Estimated by a model fitted to DFT

Compound, Functional, Remark, Work of separation W_sep [J/m^2]
film of Sn(100) on N-terminated Ti3AlN(111) (antiperovskite type), surrogate r2SCAN+rVV10, "this method has passed no lab check, and failed one on pairs that react", 1.55
hexagonal SrIn2P2(0001) with a tetragonal BaS3(100) overlayer, surrogate r2SCAN+rVV10, -, 1.58
I4/mmm MoSi2(101) on P63/mmc Re(0001), surrogate r2SCAN+rVV10, -, 4.6
cubic LaRh2(111) with a hexagonal LaCu2(0001) overlayer, surrogate r2SCAN+rVV10, -, 2.83
cubic FeNi3(111) with a hcp Os(0001) overlayer, surrogate r2SCAN+rVV10, -, 5.11
cubic MgSe(100) with a TiSi2(010) (Cmcm) overlayer, surrogate r2SCAN+rVV10, this method failed a lab check: work of separation, 1.05
orthorhombic Ca2SnO4(101) with a tetragonal MoSi2(001) overlayer, surrogate r2SCAN+rVV10, this method failed a lab check: work of separation, 1.67
cubic IrP3(100) with a Pu2C3-type Y2C3(100) overlayer, surrogate r2SCAN+rVV10, this method failed a lab check: work of separation, 2.47
orthorhombic Cr3C2(001) with a hexagonal Mg(0001) overlayer, surrogate r2SCAN+rVV10, -, 2.5
α-BaCu2S2(001) with a fcc Pt(111) overlayer, surrogate r2SCAN+rVV10, this method failed a lab check: work of separation, 2.28
emplectite BiCuS2(100) with an orthorhombic MoO3(100) overlayer, surrogate r2SCAN+rVV10, -, 0.47
P4/mmm NbIr(101) on Fm-3m CoSi2(111), surrogate r2SCAN+rVV10, -, 4.13
cubic ZrB12(100) with a cubic Nb3Sn(100) overlayer, surrogate r2SCAN+rVV10, -, 5.14
I4/mcm Fe2B(101) on Cmc21 MoP2(010), surrogate r2SCAN+rVV10, -, 3.1
α-SrBr2(100) with a trigonal ZrTe2(0001) overlayer, surrogate r2SCAN+rVV10, this method failed a lab check: work of separation, 0.27
cubic LiBr(100) with a hexagonal SrPd5(10-10) overlayer, surrogate r2SCAN+rVV10, this method failed a lab check: work of separation, 0.57